Surrogate-model predictions

the P63/mmc Ru(10-10)/Fm-3m ZrN(100) interface was studied in surrogate r2SCAN+rVV10, where its interfacial work of separation equals 3.5 J m-2.

Within surrogate r2SCAN+rVV10, Cmcm YSi(010) on Fm-3m Au(111) is found to have an interfacial work of separation of 2.5 J m-2.

Within surrogate r2SCAN+rVV10, the Pnma SrRuO3(010)/I4/mmm SrGa4(101) interface is found to have an interfacial work of separation of 2.4 J m-2.

Within surrogate r2SCAN+rVV10, the Pm-3m LaSn3(110)/Pm-3m MgPd(110) interface is found to have an interfacial work of separation of 1.7 J m-2.